Neural-network predictions for known or invented materials.

Crystal  Symmetry  Theory  Remark  top zone-centre optical mode [1/cm]
tetragonal Na2FeP2O7  P-421m  ML-r2SCAN+U  without LO-TO splitting  1191
rhombohedral YZn4O(BO3)3  R32  ML-DFT-r2SCAN  without LO-TO splitting  1295